Learned estimates of DFT results:

Task: estimate the ML-r2SCAN+U result for CaTi2(PO4)3 (R-3c).
Answer: G-modulus 58 GPa

Q: What does ML-r²SCAN give for V3CoSb2O12 (C222)?
A: The effective hole mass is 7.3 m_e.